A fitted model's guesses for real and hypothetical materials.

Crystal  Theory  Remark  ΔE_v (AlAs0.375P0.625 relative to Al0.5Ga0.5As0.5P0.5) [eV]
AlAsP (P fraction 0.625)/Al0.5Ga0.5As0.5P0.5 heterojunction (substrate: GaAs(110))  ML-HSE06 with spin–orbit coupling  this method failed a lab check  -0.3